Neural-network predictions for possibly hypothetical materials (not first-principles results).

When the point defect Be_i in Be5O3S2 (No. 119) is calculated with ML-HSE06 (remark: further charges may be stable), the transition level above valence band (+1/0) is 3.91 eV.
We ran ML-HSE06 on the point defect Pr_Cd in CdV2O6 (No. 12) (remark: further charges may be stable; 4f levels left out) and found that its transition level above valence band (+1/0) is 2.77 eV.
We ran ML-HSE06 on the point defect V_O in Eu4OCl6 (No. 186) (remark: further charges may be stable) and found that its transition level above valence band (+1/0) is 1.91 eV.
When the point defect O_i in BaGeO3 (No. 88) is calculated with ML-r2SCAN with HSE06 band edges (remark: further charges may be stable), the transition level above valence band (+1/0) is 1.25 eV.
We ran ML-DD-RSH-CAM on the point defect O_i in YCd2Sb3O11 (No. 88) (remark: further charges may be stable) and found that its transition level above valence band (+1/0) is 2.26 eV.
We ran ML-HSE06 on the point defect Cl_O in Ba2HfO4 (No. 139) (remark: further charges may be stable) and found that its transition level above valence band (+1/0) is 4.91 eV.
When the point defect H_F in Li3GaF6 (No. 14) is calculated with ML-r2SCAN with HSE06 band edges (remark: further charges may be stable), the transition level above valence band (+1/0) is 5.81 eV.
We ran ML-HSE06 on the point defect Cl_O in Na2Si4O9 (No. 176) (remark: further charges may be stable) and found that its transition level above valence band (+1/0) is 5.27 eV.